Surrogate-model predictions

{"compound": "InGaZnO4", "space_group": "P2/m", "system": "nearest-neighbour pair of Be at a site normally held by Zn and substitutional Mg on the Ga site, an ordered alloy", "method": "ML-predicted HSE06", "remark": "shallow levels aren't counted", "transition level above valence band (+1/0) [eV]": 0.21}
{"compound": "zinc-blende GaAs", "space_group": "F-43m", "system": "nearest-neighbor pair of phosphorus in place of one arsenic atom and arsenic replacing a gallium atom", "method": "ML-estimated HSE06", "remark": "shallow levels aren't counted", "ε(+1/0) − E_V [eV]": 0.54}
{"compound": "hexagonal GaN", "system": "Si substituting for Ga and one Cr atom in an interstitial position side by side", "method": "estimated HSE06", "remark": "shallow levels aren't counted", "thermodynamic +3/+2 level above the valence band [eV]": 1.09}
{"compound": "monoclinic Ga2O3", "system": "nearest-neighbor pair of a hydrogen atom at an interstitial site and titanium on the gallium site", "method": "estimated HSE06", "remark": "shallow levels aren't counted", "transition level above valence band (+2/+1) [eV]": 3.12}
{"compound": "polar orthorhombic HfO2", "system": "Mg on Hf's site next to interstitial Fe", "method": "ML-predicted HSE06", "remark": "shallow levels aren't counted", "ε(+2/+1) referenced to the valence band edge [eV]": 1.3}
{"compound": "bulk hexagonal BN", "system": "Cl_N-Li_B pair", "method": "estimated HSE06", "remark": "shallow levels aren't counted", "energy of the +2/+1 transition above the valence band top [eV]": 0.42}
{"compound": "zinc-blende CdTe", "system": "nearest-neighbor pair of silicon at a tellurium site and carbon at a cadmium site", "method": "ML-predicted HSE06", "remark": "shallow levels aren't counted", "+2/0 ionization level above the VBM [eV]": 0.25}
{"compound": "wurtzite AlN", "space_group": "P63mc", "system": "substitutional iron on the aluminum sublattice paired with substitutional lanthanum on the aluminum sublattice", "method": "estimated HSE06", "remark": "shallow levels aren't counted", "E(+2/+1) − E_VBM [eV]": 0.06}